These calculated values have been blurred a little, so none is exact

approximate HSE06 gives the C-on-O substitution as a nearest neighbour of one Ti atom in place of a host Hf atom in HfO2 (Pca21) a pair binding energy (C_O(+2) + Ti_Hf(0) → C_O–Ti_Hf(+2)) of 1.68 eV.